Machine-learning estimates, not calculations

| Formula | Space group | Case | Theory | Remark | Result |
|---|---|---|---|---|---|
| quartz (SiO2) | P3221 | Ge on Si's site next to P on O's site | estimated HSE06 | - | fixed-charge binding energy (q = +3) 2.11 eV |
| diamond cubic Si | - | Na interstitial directly beside one Zn atom in place of a host Si atom | ML-HSE06 | shallow levels aren't counted | E(0/-1) − E_VBM 0.26 eV |
| CaF2 | Fm-3m | Na-on-Ca substitution adjacent to one Be atom in place of a host Ca atom | ML-estimated HSE06 | - | binding energy for all-neutral constituents 0.76 eV |
| diamond | - | Ga on the C sublattice in the first coordination shell of S substituting for C | estimated HSE06 | - | binding energy in the neutral charge state 4.12 eV |
| α-Al2O3 | - | Y_Al-F_i complex | ML-predicted HSE06 | - | binding energy for E_F pinned at the conduction band's bottom 0.7 eV |
| tetragonal ZrO2 | - | Pt(i) in charge state 0 | surrogate HSE06 | - | hopping barrier for long-range diffusion 1.43 eV |
| zinc-blende GaAs | - | P on the Ga sublattice and the B_Ga substitutional defect side by side | ML-HSE06 | - | energy lowering upon pairing, B_Ga(0) + P_Ga(0) → B_Ga–P_Ga(0) 0.12 eV |
| bixbyite Y2O3 | - | chlorine atom occupying an oxygen site next to a gallium atom occupying an oxygen site | estimated HSE06 | - | binding energy (positive if they attract) (between neutral defects) 2.41 eV |
| 4H-SiC | - | Bi_C-Sc_Si pair | ML-HSE06 | shallow levels aren't counted | 0/-2 level relative to the VBM 3.04 eV |
| wurtzite AlN | - | Se_N with a neighbouring V_N in charge state +2 | ML-predicted r2SCAN | - | hopping barrier for long-range diffusion 4.89 eV |
| ferroelectric orthorhombic HfO2 | - | nearest-neighbor pair of S at an O site and Cd on the Hf site | estimated HSE06 | shallow levels aren't counted | +2/0 charge-state transition energy above the VBM 2.08 eV |
| rutile SnO2 | P42/mnm | Cu on Sn's site next to interstitial Li | estimated HSE06 | shallow levels aren't counted | location of ε(-1/-2) above the valence band edge 1.62 eV |
| cubic In2O3 | - | one Li atom in an interstitial position immediately neighbouring W substituting for In | ML-estimated HSE06 | - | pair binding energy at total charge +4 -0.97 eV |
| InGaZnO4 | P2/m | B in place of one In atom paired with an O interstitial, an ordered alloy | estimated HSE06 | - | complex binding energy, B_In(0) + O_i(+1) → B_In–O_i(+1) 1.08 eV |
| bulk 2H-MoS2 | - | F occupying one S site directly beside one Ni atom in an interstitial position | ML-predicted HSE06 | - | binding energy with pair and constituents neutral 0.49 eV |
| alpha-quartz GeO2 | P3121 | Ga replacing a Ge atom next to Ti on the Ge site | surrogate HSE06 | shallow levels aren't counted | ε(0/-1) above the valence band maximum 1.59 eV |